These calculated values have been blurred a little, so none is exact.

For the Be-for-Ga or Be-for-In substitution at the heterointerface of In₀.₅Ga₀.₅P on (001)-oriented GaAs (1.56×10¹⁴ per cm²), we find the approximate hybrid DFT (HSE06) energy difference ΔE (Ga site in the bulk-like region of In₀.₅Ga₀.₅P minus main interfacial site) to be about 0.25 eV.
At the approximate DFT (r2SCAN) level, the energy of segregation to the interface from within GaN for the Al-for-Ga or Al-for-In substitution at the heterointerface of In₀.₂₅Ga₀.₇₅N on (0001)-oriented GaN (0.71×10¹⁴ per cm²) is about -0.10 eV.
For P-3m1 Ti2O(01-11) on Pmc21 AlInN2(100) [wurtzite (11-20)] (remark: this method failed a lab check: a barrier's change between two metals on one substrate), the electron Schottky barrier expected from approximate r2SCAN+rVV10 with HSE06 band edges is 0.4 eV.
According to approximate PBE0, the metastable charge-state transition level (−/2−) referenced to the VBM for a complex of La-site Sr and the O vacancy (Sr_La–V_O) in hexagonal lanthanum oxide equals 5.20 eV.
Approximate r2SCAN with HSE06 band edges puts the hole Schottky barrier for a Sc₃In contact on CdTe (001) (remark: this method failed its lab check) at about 0.93 eV.
For the three-dimensional diffusion barrier (upper limit) of migration of the Mg_Ta–V_Ta pair in hexagonal TaN (tantalum nitride) (P6̄m2, hexagonal, WC-type), approximate DFT (r2SCAN) yields 4.84 eV.
The predicted energy of the lowest-lying structure found with net charge -2 and pair distance 4.71 Å, referenced to the closest pair for a complex of substitutional B and substitutional In (B_Ge–In_Ge) in diamond-cubic germanium (Fd3̄m, cubic), using approximate DFT (r2SCAN), is about 0.33 eV.
In the approximate DFT (r2SCAN) description of a complex of As-site Se and the Ga vacancy (Se_As–V_Ga) in ZB gallium arsenide, the energy of the lowest-lying structure found with net charge -2 and pair distance 4.7 Å, referenced to the closest pair is about 0.55 eV.
In this work, the change in electron barrier height (ΔΦB,n) for wide sample 1 of the contact of amorphous Ti₀.₅₀Si₀.₅₀ on silicon with Si replaced by B at plane 3, site 1 (4 Si neighbours) at the approximate HSE06 (VASP, unrelaxed) level is about 0.14 eV.
In approximate hybrid DFT (HSE06), the metastable charge-state transition level (2−/3−) under the CBM associated with a complex of Ti-site Nb and the Ti vacancy (Nb_Ti–V_Ti) in rutile (titanium dioxide) (remark: sensitive to the host's soft mode) is about 2.9 eV.
For a-Ti₀.₅₀Ge₀.₅₀/Ge interface model 1 with P_Ge in plane 2 (site 2, 4 Ge in the first shell), the approximate r2SCAN (VASP, relaxed) ΔE_seg (bulk reference) is about -0.11 eV.
According to approximate hybrid DFT (HSE06), the migration barrier height along [0 0 1] for migration of the C_O–V_O pair in orthorhombic HfO₂ (hafnium oxide) (Pca2₁, orthorhombic, polar orthorhombic, neutral) equals about 1.98 eV.
